{"formula": "film of MgRh on 3C-SiC(110)", "xc": "ML-r2SCAN", "interfacial energy γ [J m⁻²]": 1.55}
{"formula": "Ti2Ga on H-terminated diamond(001)", "xc": "ML-r2SCAN", "interfacial energy γ [J m⁻²]": 1.96}
{"formula": "film of dinickel phosphide on aluminum nitride (000-1)", "xc": "ML-r2SCAN", "interfacial energy γ [J m⁻²]": 1.78}
{"formula": "film of gold on aluminum nitride (000-1)", "xc": "ML-r2SCAN", "interfacial energy γ [J m⁻²]": 1.73}
{"formula": "Zr on Ge(111)", "xc": "ML-r2SCAN", "interfacial energy γ [J m⁻²]": -2.09}
{"formula": "film of Pt3Pb on Ga2AsSb(001)", "xc": "ML-r2SCAN", "interfacial energy γ [J m⁻²]": -0.63}
{"formula": "film of MoNi4 on cadmium selenide (10-10)", "xc": "ML-r2SCAN", "interfacial energy γ [J m⁻²]": 1.17}
{"formula": "film of V3B2 on cadmium sulfide (0001)", "xc": "ML-r2SCAN", "interfacial energy γ [J m⁻²]": 0.77}
{"formula": "film of PdSn on cadmium selenide (000-1)", "xc": "ML-r2SCAN", "interfacial energy γ [J m⁻²]": 0.78}
{"formula": "film of molybdenum monoboride on H-terminated diamond(111)", "xc": "ML-r2SCAN", "interfacial energy γ [J m⁻²]": 1.90}
{"formula": "film of tantalum diboride on boron arsenide (110)", "xc": "ML-r2SCAN", "interfacial energy γ [J m⁻²]": 1.73}
{"formula": "film of MoNi4 on germanium(111)", "xc": "ML-r2SCAN", "interfacial energy γ [J m⁻²]": 0.22}